Estimates, from a fitted model

Columns: ML-estimated Debye characteristic temperature [kelvins]; ML-estimated enthalpy of formation [eV/atom]
Fe2.64Ge0.25Sb0.75Te2, 212 -0.15
HoNiTl, 216 -0.45
Mg4Rh, 352 -0.26
Pd3Se16Ta4, 187 -0.64
Ge5La2Ni3, 334 -0.71
Al0.0348Ir0.5452Rh0.36Se2, 242 -0.46
Co2GeRh, 351 -0.25
Ru0.5Au0.5, 278 0.27
InRh5Sn2, 301 -0.49
O4SbTm, 423 -2.72
GeRuZr, 402 -0.86
orthorhombic O6Tb2Te (space group P212121), 418 -2.86
Li2PbPd, 210 -0.49
Au5Ca5LaSb, 183 -0.79
Ag3Bi4Li3Zn3, 171 -0.24
Ga2MoNa, 306 -0.12